orthorhombic intermetallic ZrVCu (Amm2, #38) / ML-r2SCAN / plasma frequency 1.85 eV
tetragonal trimanganese tetraoxide (I4₁/amd, #141) / ML-r2SCAN (remark: without LO-TO splitting) / highest zone-center phonon frequency 635 cm⁻¹
tetragonal La₂O₂Te(101) covered by hexagonal Hf₃Al₃C₅(0001) / ML-r²SCAN+rVV10 with HSE06 band edges (remark: this method failed a lab check) / electron barrier 0.95 eV
monolayer GaS on HfSiS / ML-r²SCAN+rVV10 with HSE06 band edges (remark: this method failed a lab check) / electron barrier 1.19 eV
cubic CaS(100) covered by fcc Au(111) / ML-r²SCAN+rVV10 with HSE06 band edges (remark: this method failed a lab check) / electron barrier 1.53 eV
In0.375Al0.625Sb/In0.75Al0.25Sb on InAs(001) / ML-HSE06+SOC (remark: this method failed a lab check) / hole barrier from the first layer into the second -0.26 eV
Ruddlesden-Popper Ba₂ZrS₄(110)/chalcopyrite AgAlTe₂(101) / ML-r²SCAN+rVV10 (remark: this method failed a lab check) / work of separation 0.56 J/m²
Zn(0001)/C-ended WC(0001) interface / ML-r²SCAN+rVV10 (remark: this method failed a lab check) / work of separation 2.67 J/m²